Estimated by a model fitted to DFT

c-indium oxide, nearest-neighbor O(i)–Se(O) pair by surrogate hybrid DFT (HSE06) (remark: shallow levels aren't counted) -> transition level below conduction band (+5/+2) 1.86 eV
4H-silicon carbide [P63mc], nearest-neighbor Cu(i)–Cl(i) pair by ML-hybrid DFT (HSE06) (remark: shallow levels aren't counted) -> transition level below conduction band (0/-2) 0.05 eV
cubic Y2O3 [Ia-3], P on Y's site next to interstitial F by ML-estimated hybrid DFT (HSE06) (remark: shallow levels aren't counted) -> transition level below conduction band (-1/-3) 0.64 eV
alpha-quartz SiO2 [P3221], Sr on Si's site next to a vacancy of O by ML-predicted hybrid DFT (HSE06) (remark: shallow levels aren't counted) -> transition level below conduction band (-1/-2) 2.44 eV
tetragonal strontium titanate, pair made of an interstitial vanadium atom and zinc on the strontium site by ML-hybrid DFT (HSE06) (remark: shallow levels aren't counted) -> transition level below conduction band (+4/+3) 3.13 eV
β-silicon nitride, nearest-neighbor Mn(i)–O(N) pair by estimated hybrid DFT (HSE06) (remark: shallow levels aren't counted) -> transition level below conduction band (-2/-3) 0.29 eV
A-lanthanum oxide, nearest-neighbor Te(O)–Li(La) pair by ML-predicted hybrid DFT (HSE06) (remark: shallow levels aren't counted) -> transition level below conduction band (+2/0) 3.4 eV
alpha-quartz germanium dioxide, nearest-neighbor Ti(Ge)–Al(Ge) pair by surrogate hybrid DFT (HSE06) (remark: shallow levels aren't counted) -> transition level below conduction band (+1/0) 4.83 eV
ZB gallium arsenide, nearest-neighbor Cu(i)–Cl(As) pair by surrogate hybrid DFT (HSE06) (remark: shallow levels aren't counted) -> transition level below conduction band (+1/-1) 0.07 eV
HfO2 [Pca21], Sc on Hf's site next to interstitial Cu by ML-predicted hybrid DFT (HSE06) (remark: shallow levels aren't counted) -> transition level below conduction band (0/-2) 0.96 eV
Si2N2O (disilicon dinitride oxide) [Cmc21], nearest-neighbor H(i)–Sr(Si) pair by surrogate hybrid DFT (HSE06) (remark: shallow levels aren't counted) -> transition level below conduction band (+1/0) 5.5 eV
h-boron nitride, nearest-neighbor Ge(B)–C(N) pair by ML-hybrid DFT (HSE06) (remark: shallow levels aren't counted) -> transition level below conduction band (+1/0) 4.76 eV
HfZrO4 [Pc], Lu on Hf's site next to Si on Zr's site, an ordered alloy by ML-hybrid DFT (HSE06) (remark: shallow levels aren't counted) -> transition level below conduction band (+1/0) 4.89 eV
2H-tungsten diselenide [P63/mmc], nearest-neighbor Ta(W)–Sc(W) pair by ML-predicted hybrid DFT (HSE06) (remark: shallow levels aren't counted) -> transition level below conduction band (-2/-3) 0.39 eV
monoclinic gallium oxide, nearest-neighbor P(O)–Li(Ga) pair by ML-hybrid DFT (HSE06) (remark: shallow levels aren't counted) -> transition level below conduction band (+1/-1) 1.22 eV
α-germanium, nearest-neighbor Na(i)–S(Ge) pair by surrogate hybrid DFT (HSE06) (remark: shallow levels aren't counted) -> transition level below conduction band (+1/-1) 0.03 eV